Learned estimates of DFT results for real and hypothetical materials:

We ran ML-DFT-r2SCAN on Au6 Nb2 Ta1 W3 (space group No. 65) and found that its cohesive energy (E_coh) is 5.5 eV atom⁻¹.
When ScSiIr11RuRh8 (space group F-43m) is calculated with ML-DFT-r2SCAN, the cohesive energy (E_coh) is 6.5 eV atom⁻¹.
When Cr1 Pt1 Ti2 (space group No. 225) is calculated with ML-DFT-r2SCAN, the cohesive energy (E_coh) is 5.2 eV atom⁻¹.
We ran ML-DFT-r2SCAN on Ga1 Sr1 Zn2 (space group No. 123) and found that its cohesive energy (E_coh) is 2.1 eV atom⁻¹.
We ran ML-DFT-r2SCAN on Al3 Ir2 Y3 (space group No. 189) and found that its cohesive energy (E_coh) is 5.4 eV atom⁻¹.
When Be2 N5 Sr5 Zn3 (space group No. 63) is calculated with ML-r2SCAN+rVV10, the cohesive energy (E_coh) is 3.9 eV atom⁻¹.
We ran ML-DFT-r2SCAN on Ca2MgSi2 (space group C2/m) and found that its cohesive energy (E_coh) is 3.5 eV atom⁻¹.
When B3 Co1 Ge6 Hf12 Ru12 Sb2 (space group No. 6) is calculated with ML-DFT-r2SCAN, the cohesive energy (E_coh) is 6.4 eV atom⁻¹.
We ran ML-DFT-r2SCAN on Mg3 N4 U1 (space group No. 62) and found that its cohesive energy (E_coh) is 4.9 eV atom⁻¹.
We ran ML-DFT-r2SCAN on Mo4 N12 W2 Zr3 (space group No. 36) and found that its cohesive energy (E_coh) is 6.3 eV atom⁻¹.
When Ga3 Ni5 Zn2 (space group No. 63) is calculated with ML-DFT-r2SCAN, the cohesive energy (E_coh) is 3.8 eV atom⁻¹.
When Ba1 Ni3 Se4 (space group No. 63) is calculated with ML-DFT-r2SCAN, the cohesive energy (E_coh) is 4.0 eV atom⁻¹.
We ran ML-DFT-r2SCAN on Ba8 Ge2 O3 S3 Sn1 (space group No. 9) and found that its cohesive energy (E_coh) is 4.7 eV atom⁻¹.
We ran ML-DFT-r2SCAN on W4ReSi10 (space group I4/mmm) and found that its cohesive energy (E_coh) is 6.0 eV atom⁻¹.
When Cu1 Ti4 (space group No. 64) is calculated with ML-r2SCAN+rVV10, the cohesive energy (E_coh) is 4.7 eV atom⁻¹.
We ran ML-DFT-r2SCAN on Hf6 P1 Sn2 (space group No. 189) and found that its cohesive energy (E_coh) is 6.0 eV atom⁻¹.
When Au5 Ir3 Ni24 Pt15 Ru1 (space group No. 8) is calculated with ML-DFT-r2SCAN, the cohesive energy (E_coh) is 5.1 eV atom⁻¹.
When Al1 Ca2 Ga1 Pt1 W3 (space group No. 156) is calculated with ML-r2SCAN+rVV10, the cohesive energy (E_coh) is 5.6 eV atom⁻¹.
We ran ML-DFT-r2SCAN on Ge5 La2 (space group No. 59) and found that its cohesive energy (E_coh) is 4.5 eV atom⁻¹.
When Ga1 Lu1 Mg3 O6 (space group No. 160) is calculated with ML-DFT-r2SCAN, the cohesive energy (E_coh) is 5.6 eV atom⁻¹.
When Pd5 Yb3 (space group No. 63) is calculated with ML-DFT-r2SCAN, the cohesive energy (E_coh) is 4.1 eV atom⁻¹.
We ran ML-DFT-r2SCAN on Al2 As4 Ge1 Mg1 (space group No. 82) and found that its cohesive energy (E_coh) is 3.5 eV atom⁻¹.
When Zr2Ni3Al2 (space group C2/m) is calculated with ML-DFT-r2SCAN, the cohesive energy (E_coh) is 5.2 eV atom⁻¹.
When Ac2 Pb1 Se1 (space group No. 147) is calculated with ML-r2SCAN+rVV10, the cohesive energy (E_coh) is 4.8 eV atom⁻¹.
When K1 P2 Rb1 S6 (space group No. 123) is calculated with ML-DFT-r2SCAN, the cohesive energy (E_coh) is 3.4 eV atom⁻¹.
We ran ML-DFT-r2SCAN on Ag3 Ba2 P4 (space group No. 225) and found that its cohesive energy (E_coh) is 3.5 eV atom⁻¹.
When H2 O9 Sr1 V3 (space group No. 31) is calculated with ML-r2SCAN+rVV10, the cohesive energy (E_coh) is 5.6 eV atom⁻¹.
When Cs2 Pa1 S6 U1 (space group No. 38) is calculated with ML-r2SCAN+rVV10, the cohesive energy (E_coh) is 5.0 eV atom⁻¹.
We ran ML-DFT-r2SCAN on Al2 As1 Sr4 Y1 (space group No. 174) and found that its cohesive energy (E_coh) is 3.2 eV atom⁻¹.
When As4 Au1 Bi1 Ga1 Te1 (space group No. 6) is calculated with ML-r2SCAN+rVV10, the cohesive energy (E_coh) is 3.0 eV atom⁻¹.
We ran ML-DFT-r2SCAN on Al2 O5 Ti1 (space group No. 216) and found that its cohesive energy (E_coh) is 6.5 eV atom⁻¹.
We ran ML-r2SCAN+rVV10 on TaHg9As13O28 (space group R3c) and found that its cohesive energy (E_coh) is 3.7 eV atom⁻¹.